Estimates for ideal, clean interfaces

Crystal	Functional	Remark	Work of separation W_sep [J m-2]
tetragonal V3S(100)/cubic SrTe(100) interface	ML-r²SCAN+rVV10	this method failed a lab check: work of separation	1.35
hexagonal Hf(10-10)/monoclinic Cu6Sn5(100) interface	ML-r²SCAN+rVV10	-	3
rhombohedral B6As(0001)/hexagonal Zr2N2S(0001) interface	ML-r²SCAN+rVV10	-	2.91
Fm-3m LiBr(100) on Pnma CaSnO3(100)	ML-r²SCAN+rVV10	-	0.65
tetragonal ZrSiS(001)/orthorhombic HfSi(210) interface	ML-r²SCAN+rVV10	-	1.44
Be(0001) on Ti2N(111)	ML-r²SCAN+rVV10	this method has passed no lab check, and failed one on pairs that react	2.92
cubic V3Ge(100)/monoclinic Pd7Se2(10-1) interface	ML-r²SCAN+rVV10	-	3.95
tetragonal MgSb2O6(001)/cubic TbNiSb(110) interface	ML-r²SCAN+rVV10	-	3.04
orthorhombic Ga(100)/orthorhombic ThS2(001) interface	ML-r²SCAN+rVV10	this method failed a lab check: work of separation	0.99
Al(001) on N-terminated Ta2N(0001)	ML-r²SCAN+rVV10	this method has passed no lab check, and failed one on pairs that react	2.28
monoclinic Co2Al9(101)/cubic SnF3(111) interface	ML-r²SCAN+rVV10	this method failed a lab check: work of separation	1.44
cubic Ni3Si(100)/cubic LaRu2(100) interface	ML-r²SCAN+rVV10	-	3.82
cubic Nb3Sn(110)/tetragonal CsAuCl3(112) interface	ML-r²SCAN+rVV10	this method failed a lab check: work of separation	2.77
orthorhombic VB(010)/cubic TiTc(100) interface	ML-r²SCAN+rVV10	-	8.18
cubic VH2(110)/TaN(11-20) [P-62m] interface	ML-r²SCAN+rVV10	-	3.25
I4/mmm TiAl3(001) on Ima2 Ca2Ga2O5(110)	ML-r²SCAN+rVV10	this method failed a lab check: work of separation	1.45